# Surrogate-model predictions for real and hypothetical materials

* orthorhombic Mn5Sb4As6Ir5O30 (Pmm2): ML-HSE06 estimated band gap 1.72 eV
* Hf6FeGe3 (Ibam): ML-r2SCAN plasma frequency 2.16 eV
* rhombohedral MnVAs3 (R-3): ML-r2SCAN shear modulus 53 GPa
* monoclinic BaMnAlCl7 (C2/c): ML-r2SCAN+U and HSE06 static dielectric constant 7.7
* tetragonal Y5Rh2Cu (I4/mcm): ML-r2SCAN plasma frequency 2.27 eV
* tetragonal LuMg9Cu2Pd3 (I41md): ML-r2SCAN formation energy -0.34 eV per atom
* triclinic CsRbCa2O3 (P1): ML-r2SCAN+rVV10 shear modulus 15.3 GPa
* Sr0.5Ca0.5HfO3–Ca0.5Pb0.5ZrO3 heterointerface grown on SrTiO3(001): an ML model of a dielectric-dependent hybrid with spin–orbit coupling (remark: this method failed a lab check) hole barrier from the first layer into the second -1.58 eV
* triclinic Rb3MoAsPtO8 (P-1): ML-r2SCAN (remark: without LO-TO splitting) highest zone-center phonon frequency 935 cm⁻¹
* Sr3ZnNi10Sb4 (R-3m), (0001) surface: ML-r2SCAN+rVV10 work function 2.35 eV
* rhombohedral CsZr2(AsO4)3 (R-3c): ML-r2SCAN electronic permittivity 3.06
* Pd(111) on SnO2(100) (rutile structure): ML-r2SCAN+rVV10 with HSE06 band edges electron barrier 0.09 eV
* Ag2BiSbSe4 (Imma), Se migration by the interstitial mechanism, path: the easiest: ML-r2SCAN+rVV10 on a learned potential's paths migration barrier 0.33 eV
* crystalline Hf3Be electrode on ZrO2: ML-r2SCAN (remark: a learned potential made the glass) unrelaxed work of separation 4.60 J/m²
* BaAl4SnTe8 (C2): ML-r2SCAN mean lattice thermal conductivity with one isotope of each element at 300 K by the Boltzmann equation in r2SCAN 0.53 W/(m K)
* trigonal TlIn5P6 (P31m): ML-r2SCAN+rVV10 mean electron effective mass 0.076 electron masses
* AlN (Fm-3m), Pd on Al's site: an ML model of the study of a defect (r2SCAN, against HSE06's band edges, with one trapped carrier's self-interaction removed) (remark: further charges may be stable) defect's formation energy in mid-gap, under the growth that favours it 3.85 eV
* tetragonal LiCaCd(BF4)F4 (I-4m2): ML-r2SCAN electronic permittivity by r2SCAN 2.11
* AuIn2(111)/monolayer WSi2N4: ML-r2SCAN+rVV10 with HSE06 band edges (remark: this method failed a lab check) electron barrier 0.87 eV
* Si0.59375Ge0.40625–Si0.5Ge0.5 heterointerface grown on GaAs(110): ML-HSE06 with spin–orbit coupling (remark: this method failed a lab check) electron barrier from the first layer into the second 0.07 eV
* GaS (Pnnm), S migration by the vacancy mechanism, charge: -2, path: the easiest: ML-r2SCAN on a learned potential's paths migration barrier 0.96 eV
* CaAu2In (Fm-3m): ML-r2SCAN formation energy -0.63 eV per atom
* Y3GaSe6 (R3), (01-12) surface: ML-r2SCAN surface energy 0.41 J/m²
* rhombohedral germanium monotelluride (GeTe) (R3m), (01-12) face: ML-r2SCAN+rVV10 surface energy 0.42 J/m²